Properties predicted by machine learning.

With ML-HSE06 + SOC, we obtain for Zn0.9375Mg0.0625Se/Al0.625Ga0.375As0.625Sb0.375 on InP(110) (remark: this method failed a lab check) a conduction band offset ΔEc (positive if lower in Zn0.9375Mg0.0625Se) of 0.63 eV.

With ML-HSE06 + SOC, we obtain for In0.8125Ga0.1875As/In0.1875Ga0.8125Sb on AlP(001) (remark: this method failed a lab check) a conduction band offset ΔEc (positive if lower in In0.8125Ga0.1875As) of 0.36 eV.